{"compound": "Sn3Co3K2Cs4O12", "space_group": "Fdd2", "system": "(100)-oriented surface", "method": "an ML model of the study of adsorption in HSE06+D4 (starting from r2SCAN's structures)", "adsorption energy of S by HSE06+D4 [eV]": -0.6}